# Neural-network predictions for materials that may not exist (not calculations)

We ran ML-DFT-r2SCAN on Mg6Ga3SiCN7 (P1) (temperature: 300) and found that its average lattice thermal conductivity κL at 300 K without isotope scattering (Boltzmann transport equation, r2SCAN) is 26.9 W/m-K.
When KCTeO5 (Pbca) (T = 300 K) is calculated with ML-DFT-r2SCAN, the phonon thermal conductivity of the isotopically pure crystal is 1.01 W/m-K.
We ran ML-r²SCAN+rVV10 on BaCa3Ce2ThAs7 (P-1) and found that its average lattice thermal conductivity κL at 300 K without isotope scattering (Boltzmann transport equation, r2SCAN) is 3.7 W/m-K.
We ran ML-r²SCAN+rVV10 on ordered SiTe1.5S0.5 (Cm) (T = 300 K) and found that its phonon thermal conductivity of the isotopically pure crystal is 1.87 W/m-K.
When Ba2InO3Br (P4/nmm) (T = 300 K) is calculated with ML-DFT-r2SCAN, the phonon thermal conductivity of the isotopically pure crystal is 1.84 W/m-K.
When Cs4CdNi3F12 (R-3m) (at 300 K) is calculated with ML-r²SCAN+rVV10, the phonon thermal conductivity of the isotopically pure crystal is 1.81 W/m-K.
We ran ML-DFT-r2SCAN on CaN2O3(PO4)2 (R-3c) and found that its average lattice thermal conductivity κL at 300 K without isotope scattering (Boltzmann transport equation, r2SCAN) is 1.45 W/m-K.
When ordered CaGe2Se0.5S2.5 (P3m1) (T = 300 K) is calculated with ML-DFT-r2SCAN, the phonon thermal conductivity of the isotopically pure crystal is 2.12 W/m-K.
We ran ML-DFT-r2SCAN on Ba6SrPu(BO3)6 (R-3) (temperature: 300) and found that its average lattice thermal conductivity κL at 300 K without isotope scattering (Boltzmann transport equation, r2SCAN) is 1.24 W/m-K.
When DySeI (Pmmn) (T = 300 K) is calculated with ML-r²SCAN+rVV10, the phonon thermal conductivity of the isotopically pure crystal is 2.23 W/m-K.
When Pb3W2O9 (C2/c) is calculated with ML-DFT-r2SCAN, the average lattice thermal conductivity κL at 300 K without isotope scattering (Boltzmann transport equation, r2SCAN) is 1.02 W/m-K.
When BiTeI (F-43m) (temperature: 300) is calculated with ML-r²SCAN+rVV10, the average lattice thermal conductivity κL at 300 K without isotope scattering (Boltzmann transport equation, r2SCAN) is 0.83 W/m-K.
We ran ML-DFT-r2SCAN on La3Al5ZrO14 (P321) (T = 300 K) and found that its phonon thermal conductivity of the isotopically pure crystal is 2.43 W/m-K.
We ran ML-DFT-r2SCAN on Li2Ba2YS5 (C2/m) (T = 300 K) and found that its phonon thermal conductivity of the isotopically pure crystal is 2.37 W/m-K.
We ran ML-DFT-r2SCAN on SrCaGaSiN (P21/m) (T = 300 K) and found that its phonon thermal conductivity of the isotopically pure crystal is 4.4 W/m-K.
When Li2PtS3 (P-31m) (at 300 K) is calculated with ML-r²SCAN+rVV10, the phonon thermal conductivity of the isotopically pure crystal is 4.9 W/m-K.
We ran ML-DFT-r2SCAN on Cs4Pb3Ga (P-43n) (temperature: 300) and found that its average lattice thermal conductivity κL at 300 K without isotope scattering (Boltzmann transport equation, r2SCAN) is 0.240 W/m-K.
When Fr6Te2S (I4/mmm) (T = 300 K) is calculated with ML-r²SCAN+rVV10, the phonon thermal conductivity of the isotopically pure crystal is 0.43 W/m-K.
We ran ML-DFT-r2SCAN on Ca4Ce2Zn2CN2O8 (Fdd2) and found that its average lattice thermal conductivity κL at 300 K without isotope scattering (Boltzmann transport equation, r2SCAN) is 1.78 W/m-K.
When C15H11MnN12 (P-1) is calculated with ML-DFT-r2SCAN, the average lattice thermal conductivity κL at 300 K without isotope scattering (Boltzmann transport equation, r2SCAN) is 1.40 W/m-K.
We ran ML-DFT-r2SCAN on Ba3MgTa2O9 (P21) and found that its average lattice thermal conductivity κL at 300 K without isotope scattering (Boltzmann transport equation, r2SCAN) is 3.5 W/m-K.
When Sc10TaFe3Ni2O24 (R3) (T = 300 K) is calculated with ML-r²SCAN+U, the phonon thermal conductivity of the isotopically pure crystal is 7.7 W/m-K.
When LaRe3O12 (P63/m) (T = 300 K) is calculated with ML-DFT-r2SCAN, the phonon thermal conductivity of the isotopically pure crystal is 0.81 W/m-K.
When Sc2Te3 (P3m1) (temperature: 300) is calculated with ML-r²SCAN+rVV10, the average lattice thermal conductivity κL at 300 K without isotope scattering (Boltzmann transport equation, r2SCAN) is 4.0 W/m-K.